ML estimates for possibly hypothetical materials (not simulated directly):

Q: What does ML-r2SCAN+rVV10 give for the interface between Cu(001) and rhenium trioxide-type ReO3(110) (remark: this method failed a lab check)?
A: The work of separation is 1.1 J/m².

Q: What does ML-r2SCAN+rVV10 give for Cu3Au(111) on MoSi-ended Mo5Si3(110) (W5Si3 structure) (remark: this method failed a lab check)?
A: The work of separation is 3.4 J/m².

Q: What does ML-r2SCAN+rVV10 give for the interface between Mo(110) and Ta-ended TaN(10−11) (tungsten carbide type) (remark: this method failed a lab check)?
A: The work of separation is 4.7 J/m².

Task: estimate the ML-r2SCAN+rVV10 result for Ag(111) on PbWO4(001) (scheelite structure) (remark: this method failed a lab check).
Answer: work of separation 0.5 J/m²

Task: estimate the ML-r2SCAN+rVV10 result for the interface between Cu(111) and orthorhombic perovskite-type LaGaO3(010) (remark: this method failed a lab check).
Answer: work of separation 1.9 J/m²

Task: estimate the ML-r2SCAN+rVV10 result for the interface between Nb(110) and ilmenite-type MgTiO3(10−14) (remark: this method failed a lab check).
Answer: work of separation 1.9 J/m²

Q: What does ML-r2SCAN+rVV10 give for Cd(0001) on Zr-ended ZrB2(0001) (aluminium diboride structure) (remark: this method failed a lab check)?
A: The work of separation is 2.8 J/m².

Task: estimate the ML-r2SCAN+rVV10 result for Rh(001) on ZnO(10−10) (wurtzite structure) (remark: this method failed a lab check).
Answer: work of separation 2.1 J/m²

Task: estimate the ML-r2SCAN+rVV10 result for the interface between TiN(001) and CrB-type TaB(101) (remark: this method failed a lab check).
Answer: work of separation 2.5 J/m²

Q: What does ML-r2SCAN+rVV10 give for W(110) on PdCoO2(01−12) (delafossite structure) (remark: this method failed a lab check)?
A: The work of separation is 3.5 J/m².

Task: estimate the ML-r2SCAN+rVV10 result for the interface between Tl(0001) and GeO2(0001) (quartz type) (remark: this method failed a lab check).
Answer: work of separation 0.4 J/m²

Q: What does ML-r2SCAN+rVV10 give for the interface between Sn(100) and wolframite-type InTaO4(010) (remark: this method failed a lab check)?
A: The work of separation is 0.7 J/m².

Q: What does ML-r2SCAN+rVV10 give for the interface between Ni(001) and ζ-Fe2N-type V2C(110) (remark: this method failed a lab check)?
A: The work of separation is 4.6 J/m².

Task: estimate the ML-r2SCAN+rVV10 result for the interface between CoAl(110) and rock salt-type BaO(110) (remark: this method failed a lab check).
Answer: work of separation 1.3 J/m²

Task: estimate the ML-r2SCAN+rVV10 result for the interface between Ni(001) and MnP-type NiSi(111) (remark: this method failed a lab check).
Answer: work of separation 4.2 J/m²

Task: estimate the ML-r2SCAN+rVV10 result for the interface between Cu(001) and Ti-ended 211 MAX-type Ti2GaC(0001) (remark: this method failed a lab check).
Answer: work of separation 4.3 J/m²

Q: What does ML-r2SCAN+rVV10 give for Al3Sc(111) on PtSi(011) (MnP structure) (remark: this method failed a lab check)?
A: The work of separation is 2.4 J/m².

Task: estimate the ML-r2SCAN+rVV10 result for Pb(001) on V2C(111) (ζ-Fe2N structure) (remark: this method failed a lab check).
Answer: work of separation 2.0 J/m²

Task: estimate the ML-r2SCAN+rVV10 result for the interface between Re(0001) and FeSi-type RhSi(110) (remark: this method failed a lab check).
Answer: work of separation 4.0 J/m²

Task: estimate the ML-r2SCAN+rVV10 result for the interface between Ni(001) and niobium monoxide-type NbO(110) (remark: this method failed a lab check).
Answer: work of separation 3.5 J/m²

Q: What does ML-r2SCAN+rVV10 give for the interface between La(001) and K-ended cubic perovskite-type KMgF3(001) (remark: this method failed a lab check)?
A: The work of separation is 0.4 J/m².

Q: What does ML-r2SCAN+rVV10 give for the interface between Ca(111) and SiO2(111) (α-cristobalite type) (remark: this method failed a lab check)?
A: The work of separation is 1.7 J/m².

Q: What does ML-r2SCAN+rVV10 give for the interface between Sb(0001) and rutile-type RuO2(101) (remark: this method failed a lab check)?
A: The work of separation is 0.8 J/m².

Task: estimate the ML-r2SCAN+rVV10 result for the interface between CuAu(101) and Fe2P-type Pd2Si(11−21) (remark: this method failed a lab check).
Answer: work of separation 2.6 J/m²

Q: What does ML-r2SCAN+rVV10 give for the interface between W(110) and monoclinic tungsten trioxide-type WO3(001) (remark: this method failed a lab check)?
A: The work of separation is 1.8 J/m².

Q: What does ML-r2SCAN+rVV10 give for the interface between In(101) and rock salt-type LiF(001) (remark: this method failed a lab check)?
A: The work of separation is 0.3 J/m².

Q: What does ML-r2SCAN+rVV10 give for the interface between Na(110) and anti-CdI2-type Nb2C(0001) (remark: this method failed a lab check)?
A: The work of separation is 1.4 J/m².

Task: estimate the ML-r2SCAN+rVV10 result for the interface between W(110) and rock salt-type NaCl(110) (remark: this method failed a lab check).
Answer: work of separation 0.6 J/m²

Task: estimate the ML-r2SCAN+rVV10 result for Rh(001) on Ta2O5(110) (B-type pentoxide structure) (remark: this method failed a lab check).
Answer: work of separation 1.5 J/m²

Q: What does ML-r2SCAN+rVV10 give for the interface between Zn(0001) and MnP-type PtSi(111) (remark: this method failed a lab check)?
A: The work of separation is 1.7 J/m².

Task: estimate the ML-r2SCAN+rVV10 result for the interface between CuZn(110) and cubic perovskite-type KTaO3(110) (remark: this method failed a lab check).
Answer: work of separation 0.7 J/m²

Q: What does ML-r2SCAN+rVV10 give for Pd(001) on WO3(−101) (monoclinic tungsten trioxide structure) (remark: this method failed a lab check)?
A: The work of separation is 0.7 J/m².